Surrogate-model predictions

ML-predicted DFT-HSE06 predicts that a pair made of Ga substituting for N and Al substituting for Si (Ga_{N}–Al_{Si}) in β-trisilicon tetranitride (space group P6_3/m, no. 176) has an association energy (Al_{Si}′ + Ga_{N}′′ ⇌ (Al_{Si}–Ga_{N})′′′, energy released on pairing) of -1.3 eV. ML-estimated DFT-HSE06 predicts that a pair made of Fe at an interstitial site and a S substitutional (Fe_{i}–S_{Si}) in Si (elemental silicon) has an association energy (S_{Si}• + Fe_{i}• ⇌ (S_{Si}–Fe_{i})••, energy released on pairing) of 0.31 eV. ML-predicted DFT-HSE06 gives a pair made of Ti substituting for Al and In substituting for Al (Ti_{Al}–In_{Al}) in θ-aluminium oxide (remark: shallow levels aren't counted) a charge-state transition level (-1/0) referenced to the VBM of 5.63 eV. estimated DFT-HSE06 predicts that a pair made of P substituting for O and an O-on-Sn antisite (P_{O}–O_{Sn}) in tetragonal rutile tin(IV) oxide has an association energy (neutral defects, energy released on pairing) of 3.61 eV. ML-estimated DFT-HSE06 gives Cd on Ga's site next to Na on Ga's site in wurtzite GaN (space group P63mc) (remark: shallow levels aren't counted) a charge-state transition level (-3/-2) referenced to the VBM of 1.93 eV. ML-estimated DFT-HSE06 gives W migration by the interstitial mechanism in ZrO2 (space group P21/c) (monoclinic, charge +4) a migration barrier of 2.43 eV. ML-estimated DFT-HSE06 gives a pair made of Li at an interstitial site and Ni substituting for Hf (Li_{i}–Ni_{Hf}) in monoclinic hafnium dioxide an association energy (Ni_{Hf}′′ + Li_{i}• ⇌ (Ni_{Hf}–Li_{i})′, energy released on pairing) of 1.27 eV. ML-DFT-HSE06 gives a pair made of N at an interstitial site and Ta substituting for Hf (N_{i}–Ta_{Hf}) in HfZrO4 (hafnium zirconate) (space group Pc, no. 7) (compositionally ordered alloy) (remark: shallow levels aren't counted) a charge-state transition level (-3/-2) under the CBM of 0.3 eV. ML-predicted DFT-HSE06 predicts that a pair made of vanadium at an interstitial site and Be substituting for Si in quartz (silicon(IV) oxide) (space group P3_221, no. 154) (remark: shallow levels aren't counted) has a charge-state transition level (-1/0) referenced to the VBM of 4.19 eV. ML-predicted DFT-HSE06 predicts that a pair made of Mn at an interstitial site and Al substituting for Ga (Mn_{i}–Al_{Ga}) in β-gallia has an association energy (Al_{Ga}× + Mn_{i}•• ⇌ (Al_{Ga}–Mn_{i})••, energy released on pairing) of -0.02 eV. ML-estimated DFT-HSE06 predicts that a pair made of Sn substituting for Zn and Hf substituting for Ga (Sn_{Zn}–Hf_{Ga}) in InGaZnO4 (indium gallium zinc oxide) (space group P2/m, no. 10) (compositionally ordered alloy) has an association energy (E_F at the VBM, energy released on pairing) of -0.52 eV. ML-predicted DFT-HSE06 gives a pair made of Na substituting for Sn and Al substituting for Sn (Na_{Sn}–Al_{Sn}) in tetragonal tin(II) oxide an association energy (neutral defects, energy released on pairing) of 0.64 eV. ML-estimated DFT-HSE06 predicts that Na on In's site next to Zr on In's site in bixbyite In2O3 (space group Ia-3) has an association energy (neutral defects, energy released on pairing) of 2.49 eV. estimated DFT-HSE06 gives Ba on Zn's site next to interstitial Cu in wurtzite ZnO (space group P63mc) (remark: shallow levels aren't counted) a charge-state transition level (+1/+2) referenced to the VBM of 0.87 eV. ML-estimated DFT-HSE06 predicts that a pair made of Zn substituting for Ga and Lu substituting for Ga (Zn_{Ga}–Lu_{Ga}) in GaAs (gallium monoarsenide) has an association energy (neutral defects, energy released on pairing) of 0.03 eV. estimated DFT-HSE06 predicts that a pair made of an O substitutional and a F substitutional (O_{C}–F_{C}) in cubic diamond (carbon) (remark: shallow levels aren't counted) has a charge-state transition level (+2/+3) referenced to the VBM of 0.33 eV. estimated DFT-r2SCAN gives the Y–vacancy pair moving on the Ge sublattice in Ge (germanium) (q = +3) a migration barrier of 1.65 eV. ML-predicted DFT-r2SCAN predicts that diffusion of interstitial S in garnet Y3Al5O12 (q = 0) has a migration barrier of 0.95 eV. ML-predicted DFT-HSE06 predicts that a pair made of a vacant O site and As substituting for Hf (Va_{O}–As_{Hf}) in HfSiO4 (hafnium(IV) silicate) (space group I4_1/amd, no. 141) has an association energy (neutral defects, energy released on pairing) of 1.84 eV. ML-DFT-HSE06 gives a pair made of Na at an interstitial site and Zn substituting for C (Na_{i}–Zn_{C}) in β-carborundum an association energy (Zn_{C}′′ + Na_{i}• ⇌ (Zn_{C}–Na_{i})′, energy released on pairing) of 1.5 eV. surrogate DFT-HSE06 predicts that C on O's site next to Ca on Si's site in ZrSiO4 (space group I41/amd) has an association energy (C_{O}• + Ca_{Si}′′ ⇌ (C_{O}–Ca_{Si})′, energy released on pairing) of 2.03 eV. surrogate DFT-HSE06 predicts that a pair made of a vacant Ce site and B substituting for Ce (Va_{Ce}–B_{Ce}) in ceria (cerium(IV) oxide) has an association energy (E_F at midgap, energy released on pairing) of 0.52 eV. estimated DFT-HSE06 gives Ba on B's site next to interstitial Be in cubic BAs (space group F-43m) an association energy (Ba_{B}′ + Be_{i}× ⇌ (Ba_{B}–Be_{i})′, energy released on pairing) of 0.35 eV. ML-predicted DFT-HSE06 gives a pair made of O at an interstitial site and Fe substituting for Zn (O_{i}–Fe_{Zn}) in ZnSe (zinc monoselenide) an association energy (Fe_{Zn}× + O_{i}× ⇌ (Fe_{Zn}–O_{i})×, energy released on pairing) of 0.2 eV.